All results below come from a machine-learned surrogate that estimates what the named method would give; none is a calculation or measurement. Some random noise has been added.

Property: association energy (energy cost of separating the pair) for neutral pair from neutral constituents; system: a defect pair of Pd at an interstitial site and Pt at an interstitial site in Si; estimated HSE06 value: about 1.0 eV.
The estimated HSE06 prediction for the defect-pair binding energy (all species neutral, positive for attraction) of single-layer WS₂ containing an added gold atom on top of the layer and an extra fluorine atom on the monolayer as nearest neighbours is 3.09 eV.
At the estimated r²SCAN level, the segregation energy per atom (most stable interface position minus a position inside the semiconductor) for a single phosphorus atom replacing Si at the plane of contact between IrGe (MnP type) and SiGe(110) (remark: an idealized interface) is about -1.3 eV.
In the estimated r²SCAN description of a single silicon atom replacing Ge where AuGa meets Ge(110) (remark: an idealized interface), the interfacial dopant segregation energy is about -0.06 eV.
Our estimated HSE06 estimate of the binding energy (neutral defects, positive if bound) for nitrogen on a lattice site adjacent to the chromium interstitial in diamond-cubic germanium is 3.48 eV.
